{"compound": "FCu6As2", "space_group": "Pa-3, #205", "method": "ML-DFT (PBEsol)", "incompressibility [GPa]": 119}
{"compound": "La4Nd4As3S3ClF", "space_group": "R-3m, #166", "method": "ML-r2SCAN meta-GGA", "incompressibility [GPa]": 75}
{"compound": "RhIr2Al4", "space_group": "R-3m, #166", "method": "ML-r2SCAN meta-GGA", "incompressibility [GPa]": 199}
{"compound": "Sr4N2ClF", "space_group": "R-3m", "method": "ML-r2SCAN meta-GGA", "incompressibility [GPa]": 56}
{"compound": "SrNi2Ga2", "space_group": "I4/mmm, #139", "method": "ML-r2SCAN meta-GGA", "incompressibility [GPa]": 72}
{"compound": "TaNbW4", "space_group": "P-3m1", "method": "ML-r2SCAN meta-GGA", "incompressibility [GPa]": 276}
{"compound": "WCd7Al8Si16P32", "space_group": "I-4, #82", "method": "ML-r2SCAN meta-GGA", "incompressibility [GPa]": 89}
{"compound": "Mg4Zn3Cu3Ag7", "space_group": "R32", "method": "ML-r2SCAN meta-GGA", "incompressibility [GPa]": 90}